# A fitted model's guesses for real and hypothetical materials (not first-principles results)

ML-DFT-r2SCAN run on VAu2/BAs(110) interface finished: interface energy = 1.22 J/m²
ML-DFT-r2SCAN run on LaNi3/GaN(0001) interface finished: interface energy = 0.74 J/m²
ML-DFT-r2SCAN run on Rh2Sn/SiGe(100) interface finished: interface energy = -0.43 J/m²
ML-DFT-r2SCAN run on Pd3Sn/β-Ga2O3(-201) interface finished: interface energy = 1.58 J/m²
ML-DFT-r2SCAN run on Fe/4H-SiC(0001) interface finished: interface energy = 4.31 J/m²
ML-DFT-r2SCAN run on ZrRu/diamond(100) interface finished: interface energy = 3.46 J/m²
ML-DFT-r2SCAN run on Pd2Ga on c-BN(110) finished: interface energy = 3.95 J/m²
ML-DFT-r2SCAN run on HfPt3/AlN(0001) interface finished: interface energy = 2.15 J/m²
ML-DFT-r2SCAN run on GdSi/c-BN(001) interface finished: interface energy = 3.20 J/m²
ML-DFT-r2SCAN run on WB2/BP(110) interface finished: interface energy = 2.35 J/m²
ML-DFT-r2SCAN run on AuIn2/GaP(110) interface finished: interface energy = 0.92 J/m²
ML-DFT-r2SCAN run on LaGe/Ga2AsSb(001) interface finished: interface energy = -0.48 J/m²
ML-DFT-r2SCAN run on TiIr/ZnTe(001) interface finished: interface energy = 0.92 J/m²
ML-DFT-r2SCAN run on Ti4P3/InP(110) interface finished: interface energy = 0.86 J/m²
ML-DFT-r2SCAN run on Be2Fe/AlGaN2(10-10) interface finished: interface energy = 1.66 J/m²
ML-DFT-r2SCAN run on Sc2Pt/ZnO(000-1) interface finished: interface energy = -5.44 J/m²
ML-DFT-r2SCAN run on Ag/β-Ga2O3(010) interface finished: interface energy = 1.97 J/m²
ML-DFT-r2SCAN run on Au3Cu on GaN(10-10) finished: interface energy = 1.46 J/m²
ML-DFT-r2SCAN run on RuAl/ZnO(10-10) interface finished: interface energy = 0.21 J/m²
ML-DFT-r2SCAN run on ErSb/AlSb(001) interface finished: interface energy = 0.68 J/m²
ML-DFT-r2SCAN run on PtSn/AlAs(001) interface finished: interface energy = 0.75 J/m²
ML-DFT-r2SCAN run on HfGa3 on AlP(001) finished: interface energy = 0.98 J/m²
ML-DFT-r2SCAN run on Y3Ge5/ZnTe(001) interface finished: interface energy = -0.20 J/m²
ML-DFT-r2SCAN run on LaZn/Ge(110) interface finished: interface energy = -1.49 J/m²